Compound, Theory, Remark, Conduction band offset of the second layer with respect to the first layer [eV]
SrZrO3/LaAl0.5Lu0.5O3 on KTaO3(001), an ML model of a dielectric-dependent hybrid with spin–orbit coupling, this method failed a lab check, 1.35
"SrSnO3/KTaO3 heterojunction, (001) orientation, at the in-plane lattice constant of SrHfO3", an ML model of a dielectric-dependent hybrid with spin–orbit coupling, this method failed a lab check, 0.03
"β-Al1.5In0.25Ga0.25O3/β-Al0.75In0.5Ga0.75O3 heterojunction, (010) orientation, at the in-plane lattice constant of β-AlGaO3", an ML model of a dielectric-dependent hybrid with spin–orbit coupling, this method failed a lab check, -1.12
"SrGe0.25Sn0.75O3/LaGaO3 heterojunction, (001) orientation, at the in-plane lattice constant of SrTiO3", an ML model of a dielectric-dependent hybrid with spin–orbit coupling, this method failed a lab check, 2.05
"Sr0.5Pb0.5Hf0.25Sn0.75O3/YInO3 heterojunction, (001) orientation, at the in-plane lattice constant of PbTiO3", an ML model of a dielectric-dependent hybrid with spin–orbit coupling, this method failed a lab check, 0.36
"β-Ga2O3/β-Ga1.5In0.5O3 heterojunction, (010) orientation, at the in-plane lattice constant of β-Al0.25Ga1.75O3", an ML model of a dielectric-dependent hybrid with spin–orbit coupling, this method failed a lab check, -0.54
"β-In0.5Al1.5O3/β-Al1.25In0.25Ga0.5O3 heterojunction, (001) orientation, at the in-plane lattice constant of β-Ga2O3", an ML model of a dielectric-dependent hybrid with spin–orbit coupling, this method failed a lab check, -0.15
"Pb0.5Ba0.5HfO3/LaSc0.75Al0.25O3 heterojunction, (001) orientation, at the in-plane lattice constant of YInO3", an ML model of a dielectric-dependent hybrid with spin–orbit coupling, this method failed a lab check, 1.77